Learned estimates of DFT results for real and hypothetical materials.

Calculations on K(110) on C54-type TiSi$_{2}$(010) with ML-r2SCAN+rVV10 (remark: this method failed a lab check) yield a W$_{sep}$ of 0.91 J m-2. With ML-r2SCAN+rVV10, we obtain for Ru(0001) on B-terminated Ta$_{2}$B(001) (remark: this method failed a lab check) a W$_{sep}$ of 5.46 J m-2. Calculations on AgMg(110) on Li2O(110) (antifluorite structure) with ML-r2SCAN+rVV10 (remark: this method failed a lab check) yield a W$_{sep}$ of 1.01 J m-2. With ML-r2SCAN+rVV10, we obtain for Ag(001) on Sn-ended Zr2SnC(0001) (211 MAX structure) (remark: this method failed a lab check) a W$_{sep}$ of 2.07 J m-2. With ML-r2SCAN+rVV10, we obtain for TiN(001) on Sr-terminated SrSnO$_{3}$(010) (remark: this method failed a lab check) a W$_{sep}$ of 0.91 J m-2. With ML-r2SCAN+rVV10, we obtain for AgMg(110) on B-terminated MgB$_{2}$(0001) (remark: this method failed a lab check) a W$_{sep}$ of 3.25 J m-2. Calculations on Ag(111) on InTaO4(−111) (wolframite structure) with ML-r2SCAN+rVV10 (remark: this method failed a lab check) yield a W$_{sep}$ of 0.85 J m-2. With ML-r2SCAN+rVV10, we obtain for Sb(0001) on Ti$_{2}$N(111) (remark: this method failed a lab check) a W$_{sep}$ of 1.31 J m-2. With ML-r2SCAN+rVV10, we obtain for Ni(111) on CaTiO$_{3}$(001) (remark: this method failed a lab check) a W$_{sep}$ of 1.31 J m-2. Calculations on Ga(010) on Sr-terminated SrHfO$_{3}$(010) with ML-r2SCAN+rVV10 (remark: this method failed a lab check) yield a W$_{sep}$ of 0.97 J m-2. With ML-r2SCAN+rVV10, we obtain for Al(001) on Si-terminated Mo$_{3}$Si(110) (remark: this method failed a lab check) a W$_{sep}$ of 2.89 J m-2. With ML-r2SCAN+rVV10, we obtain for Re(0001) on Sr-terminated SrVO$_{3}$(001) (remark: this method failed a lab check) a W$_{sep}$ of 1.13 J m-2. With ML-r2SCAN+rVV10, we obtain for Pd(111) on PtSi(111) (remark: this method failed a lab check) a W$_{sep}$ of 3.60 J m-2. Calculations on Ta(110) on MoB(112) with ML-r2SCAN+rVV10 (remark: this method failed a lab check) yield a W$_{sep}$ of 5.12 J m-2. With ML-r2SCAN+rVV10, we obtain for Al3Sc(111) on ZnO(10−10) (wurtzite structure) (remark: this method failed a lab check) a W$_{sep}$ of 1.80 J m-2. Calculations on Fe(110) on layered boron nitride-type BN(0001) with ML-r2SCAN+rVV10 (remark: this method failed a lab check) yield a W$_{sep}$ of 0.57 J m-2. With ML-r2SCAN+rVV10, we obtain for Co(0001) on AlPO$_{4}$(10$\bar{1}$2) (remark: this method failed a lab check) a W$_{sep}$ of 0.79 J m-2. With ML-r2SCAN+rVV10, we obtain for Sr(111) on Y$_{2}$O$_{3}$(110) (remark: this method failed a lab check) a W$_{sep}$ of 0.91 J m-2. Calculations on Ag(111) on LiYF4(112) (scheelite structure) with ML-r2SCAN+rVV10 (remark: this method failed a lab check) yield a W$_{sep}$ of 0.39 J m-2. Calculations on Pd(001) on BiOCl(001) with ML-r2SCAN+rVV10 (remark: this method failed a lab check) yield a W$_{sep}$ of 0.68 J m-2. With ML-r2SCAN+rVV10, we obtain for Na(110) on Nb$_{2}$C(01$\bar{1}$1) (remark: this method failed a lab check) a W$_{sep}$ of 1.15 J m-2. With ML-r2SCAN+rVV10, we obtain for Ce(111) on CaO(110) (remark: this method failed a lab check) a W$_{sep}$ of 1.83 J m-2. With ML-r2SCAN+rVV10, we obtain for Tl(0001) on Mo-terminated Mo$_{2}$B(001) (remark: this method failed a lab check) a W$_{sep}$ of 2.30 J m-2. With ML-r2SCAN+rVV10, we obtain for Y(0001) on Sr-ended SrHfO3(101) (orthorhombic perovskite structure) (remark: this method failed a lab check) a W$_{sep}$ of 1.40 J m-2. Calculations on Fe(110) on ZrSiO$_{4}$(101) with ML-r2SCAN+rVV10 (remark: this method failed a lab check) yield a W$_{sep}$ of 1.59 J m-2. Calculations on Cr(110) on MoB(110) with ML-r2SCAN+rVV10 (remark: this method failed a lab check) yield a W$_{sep}$ of 4.25 J m-2. Calculations on Mo(110) on corundum-type In$_{2}$O$_{3}$(11$\bar{2}$0) with ML-r2SCAN+rVV10 (remark: this method failed a lab check) yield a W$_{sep}$ of 3.19 J m-2. Calculations on CuZn(110) on Ti2N(111) (anti-rutile structure) with ML-r2SCAN+rVV10 (remark: this method failed a lab check) yield a W$_{sep}$ of 2.53 J m-2. Calculations on Ni(001) on SrO-terminated SrTiO$_{3}$(001) with ML-r2SCAN+rVV10 (remark: this method failed a lab check) yield a W$_{sep}$ of 1.19 J m-2. Calculations on Pt(001) on HfSi$_{2}$(101) with ML-r2SCAN+rVV10 (remark: this method failed a lab check) yield a W$_{sep}$ of 4.88 J m-2. Calculations on Ru(0001) on NbB(010) (CrB structure) with ML-r2SCAN+rVV10 (remark: this method failed a lab check) yield a W$_{sep}$ of 5.09 J m-2. Calculations on Li(110) on MgO(110) with ML-r2SCAN+rVV10 (remark: this method failed a lab check) yield a W$_{sep}$ of 1.83 J m-2.